Estimates, from a fitted model

compound | ML-estimated hardness [GPa]
Ge12 Ta1: 5.6
Li4 Mg1 P2: 4.0
SiIr3O8: 18
Ba3 Ge1 O6 S1: 4.1
Co1 Ge2: 6.7
ScMn3S: 6.3
Cr2 Si2 Yb1: 7.3
O7 Y2 Zr2 (Fd-3m, cubic): 12